# Output of a DFT surrogate for possibly hypothetical materials

We ran ML-r2SCAN meta-GGA on monoclinic TbGeSe3 (P21/c, #14) and found that its E_f is -1.24 eV/atom.